Formula	Theory	Remark	Conduction band offset E_c(insulator) − E_c(semiconductor) [eV]
GaN channel with an amorphous ZnO₀.₇₃N₀.₁₈ dielectric	ML-r2SCAN with hybrid band edges	a learned potential made the glass; this method failed a lab check	-0.8
amorphous Hf0.6Tb0.4O1.8 on InP	ML-r2SCAN with hybrid band edges	a learned potential made the glass; this method failed a lab check; 4f levels left out	2.6
Ge channel with an amorphous LuO₁.₀₉N₀.₂₇ dielectric	ML-r2SCAN with hybrid band edges	a learned potential made the glass; this method failed a lab check	2.1
GaN channel with an amorphous Pr₀.₅B₀.₅O₁.₂₉N₀.₁₄ dielectric	ML-r2SCAN with hybrid band edges	a learned potential made the glass; this method failed a lab check; 4f levels left out	2.4
4H-SiC channel with an amorphous Hf₀.₆Be₀.₄O₁.₆ dielectric	ML-r2SCAN with hybrid band edges	a learned potential made the glass; this method failed a lab check	1.1
1L MoSe₂ channel with an amorphous Si₀.₉B₀.₁O₀.₄₃N₁.₀₁ dielectric	ML-r2SCAN with hybrid band edges	a learned potential made the glass; this method failed a lab check	1.9
GaN channel with an amorphous CaHfO₃ dielectric	ML-r2SCAN with hybrid band edges	a learned potential made the glass; this method failed a lab check	1.8
amorphous P0.7Al0.3O2.2 on 4H-SiC	ML-r2SCAN with hybrid band edges	a learned potential made the glass; this method failed a lab check	3.8
Si₃Ge channel with an amorphous Zr₀.₆Ca₀.₄O₁.₆ dielectric	ML-r2SCAN with hybrid band edges	a learned potential made the glass; this method failed a lab check	1.8
SiGe channel with an amorphous HfₓZr₁₋ₓO₂ (x = 0.9) dielectric	ML-r2SCAN with hybrid band edges	a learned potential made the glass; this method failed a lab check	2.0
4H-SiC channel with an amorphous Nd₀.₇Si₀.₃O₁.₆₅ dielectric	ML-r2SCAN with hybrid band edges, after melting in r2SCAN	this method failed a lab check; 4f levels left out	1.0
SiGe channel with an amorphous Hf₀.₉Al₀.₁O₁.₁₉N₀.₅₁ dielectric	ML-r2SCAN with hybrid band edges	a learned potential made the glass; this method failed a lab check	1.5
InGaAs₂ channel with an amorphous Si₀.₇Sc₀.₃O₁.₈₅ dielectric	ML-r2SCAN with hybrid band edges	a learned potential made the glass; this method failed a lab check	4.1
amorphous Ta0.8Tb0.2O2.3 on Si	ML-r2SCAN with hybrid band edges	a learned potential made the glass; this method failed a lab check; 4f levels left out	0.8
4H-SiC channel with an amorphous B₀.₉Be₀.₁O₁.₄₅ dielectric	ML-r2SCAN with hybrid band edges	a learned potential made the glass; this method failed a lab check	3.5
amorphous In0.6Ta0.4O1.9 on monolayer MoS2	ML-r2SCAN with hybrid band edges	a learned potential made the glass; this method failed a lab check	0.3
InAs channel with an amorphous NdO₀.₆N₀.₆ dielectric	ML-r2SCAN with hybrid band edges	a learned potential made the glass; this method failed a lab check; 4f levels left out	1.7
amorphous Si0.9Ca0.1O1.9 on 4H-SiC	ML-r2SCAN with hybrid band edges	a learned potential made the glass; this method failed a lab check	2.8
1L MoSe₂ channel with an amorphous SnO₂ dielectric	ML-r2SCAN with hybrid band edges	a learned potential made the glass; this method failed a lab check	-1.8
GaN channel with an amorphous TiₓAl₁₋ₓO₂ (x = 0.6) dielectric	ML-r2SCAN with hybrid band edges	a learned potential made the glass; this method failed a lab check	1.1
4H-SiC channel with an amorphous Ga₀.₆Lu₀.₄O₁.₅ dielectric	ML-r2SCAN with hybrid band edges	a learned potential made the glass; this method failed a lab check	-0.5
GaSb channel with an amorphous InTaO₄ dielectric	ML-r2SCAN with hybrid band edges	a learned potential made the glass; this method failed a lab check	0.8
GaN channel with an amorphous Sc₀.₈Ba₀.₂O₁.₄ dielectric	ML-r2SCAN with hybrid band edges	a learned potential made the glass; this method failed a lab check	1.8
GaN channel with an amorphous Al₀.₇Mg₀.₃O₁.₃₅ dielectric	ML-r2SCAN with hybrid band edges	a learned potential made the glass; this method failed a lab check	2.2
4H-SiC channel with an amorphous Al₀.₇Zn₀.₃O₁.₃₅ dielectric	ML-r2SCAN with hybrid band edges	a learned potential made the glass; this method failed a lab check	0.1
GaN channel with an amorphous Ti₀.₅Y₀.₅O₁.₂₇N₀.₃₂ dielectric	ML-r2SCAN with hybrid band edges	a learned potential made the glass; this method failed a lab check	0.8
4H-SiC channel with an amorphous Ga₀.₉Nb₀.₁O₁.₆ dielectric	ML-r2SCAN with hybrid band edges	a learned potential made the glass; this method failed a lab check	-0.7
amorphous Pr2O3 on monolayer MoS2	ML-r2SCAN with hybrid band edges	a learned potential made the glass; this method failed a lab check; 4f levels left out	3.5
SiGe channel with an amorphous Tb₀.₈B₀.₂O₁.₅ dielectric	ML-r2SCAN with hybrid band edges	a learned potential made the glass; this method failed a lab check; 4f levels left out	2.3
GaN channel with an amorphous Sc₀.₆Sr₀.₄O₀.₇₉N₀.₃₄ dielectric	ML-r2SCAN with hybrid band edges	a learned potential made the glass; this method failed a lab check	1.1
4H-SiC channel with an amorphous Mg₀.₇B₀.₃O₁.₁₅ dielectric	ML-r2SCAN with hybrid band edges	a learned potential made the glass; this method failed a lab check	0.8
Si₃Ge channel with an amorphous Nb₂O₅ dielectric	ML-r2SCAN with hybrid band edges	a learned potential made the glass; this method failed a lab check	0.3